Crystal, Symmetry, Method, Result
MgSc₂V₅Mo₂O₁₆, #9, ML-HSE06, refractive index n 2.28
Ca₂NiTiO₆, #149, ML-r2SCAN+U and HSE06, elastic stiffness constant C13 93 GPa
AlSnO(LaO₃), #62, ML-r2SCAN, hole Fröhlich coupling constant 3.2
Zr₅Ta₂Ge₅As₆N₆, #8, ML-r2SCAN, net magnetization 0.000 μB per atom
Zr₂I₃Mn₂, #12, ML-r2SCAN, small-sphere absorption in water over the 700–1350 nm range 5.09 μm²/μm³
Y₂Ni₃Ge, #194, ML-r2SCAN, Im ε_inter at ħω = 0.75 eV 42.6
Rh5Ni6Cu, Cmmm, ML-r2SCAN, net magnetization 0.794 T
ScSi₃N₅, #19, ML-r2SCAN, polaronic binding energy of a hole 236 meV